According to ML-r2SCAN+rVV10, a (110) slab of Cd$_3$BiS$_3$ [#14] has an ionization energy of 4.99 eV. At the ML-DFT (r2SCAN) level, the (001) surface of SrScRhS4 [Pnma] shows an ionization energy of 5.07 eV. At the ML-DFT (r2SCAN) level, a (101) slab of BaLaCuTe$_3$ [#62] shows an ionization energy of 4.89 eV. At the ML-DFT (r2SCAN) level, a (0001) slab of Mg$_{13}$Se$_7$S$_6$ [#166] shows an ionization energy of 6.05 eV. At the ML-r2SCAN+D4 level, a (10$\bar{1}$0) slab of Th$_2$COTe [#156] shows an ionization energy of 4.38 eV. At the ML-r2SCAN+rVV10 level, a (010) slab of K$_{22}$Ga$_7$Te$_2$As$_{15}$ [#72] shows an ionization energy of 2.36 eV. According to ML-DFT (r2SCAN), a (101) slab of BaBeSi [#62] has an ionization energy of 2.21 eV. According to ML-r2SCAN+rVV10, the (010) surface of RaMnO3 [P21] has an ionization energy of 4.09 eV. At the ML-r2SCAN+rVV10 level, the (13-1) surface of C12H12N10NiO4S2 [P-1] shows an ionization energy of 5.76 eV. According to ML-r2SCAN+rVV10, a (11$\bar{2}$0) slab of MgHgSe$_2$ [#161] has an ionization energy of 5.91 eV. At the ML-DFT (r2SCAN) level, a (121) slab of CuWO$_4$ [#13] shows an ionization energy of 7.10 eV. At the ML-r2SCAN+U+rVV10 level, the (0001) surface of Cs2UCl6 [P-3m1] shows an ionization energy of 5.48 eV. According to ML-DFT (r2SCAN), a (110) slab of HfTiO$_4$ [#109] has an ionization energy of 7.83 eV. At the ML-r2SCAN+rVV10 level, the (100) surface of BaZrTe3 [Pnma] shows an ionization energy of 5.10 eV. At the ML-r2SCAN+rVV10 level, a (110) slab of C$_8$H$_{10}$FN$_3$O$_5$ [#4] shows an ionization energy of 6.18 eV. At the ML-r2SCAN+U+rVV10 level, a (0001) slab of MgGeO$_3$ [#148] shows an ionization energy of 5.87 eV.